ML-r²SCAN gives the C$_{10}$H$_6$Cl$_3$NO$_2$S (001) surface in P$\bar{1}$, #2 (from the bulk band edges) an ionisation energy of 5.80 eV.